Estimates, from a fitted model

# ML-estimated band-gap energy [eV]; ML-estimated static relative permittivity; ML-estimated Debye temperature θ_D [kelvins]; ML-estimated indentation hardness [gigapascals]; ML-estimated energy of formation [eV atom⁻¹]
Rb2PtSb2 0.59 12.1 139 1.7 -0.53
EuMn1.96Mg0.04P2 0.62 18.1 317 4.9 -0.99
Cl5IrK2N 2.4 6.2 168 1.0 -1.21
Li2MoSO6 4.1 7.0 350 2.8 -1.96
Eu0.9Ba0.1Mg2Bi2 0.29 16.3 198 2.0 -0.72
BaCuO8Te2 (I41/a) 2.5 10.4 328 5.1 -1.56
Cs2Sn0.96Te0.04Cl6 4.1 6.0 131 0.75 -1.77
Ba3P2Se8 2.3 11.9 190 2.0 -1.31
Mg1.75Ca0.25SiO4 (No. 62) 8.0 7.2 736 9 -3.26
Rb0.42Fe1.66Ti7.58O16 1.2 30.8 594 9 -3.03
Ca2YBrO4 3.8 13.0 409 4.4 -3.04
KTbTe2Sb4Se6 0.77 57 175 1.0 -0.65
SnP2Se3O3 2.6 12.4 202 2.0 -1.07
MgScLaO4 5.6 23.8 540 8 -3.64
Sb1.97Ga0.03Te3 0.31 205 162 0.70 -0.13
K2Gd1.8Ce0.2As2S9 2.2 11.7 217 1.6 -1.21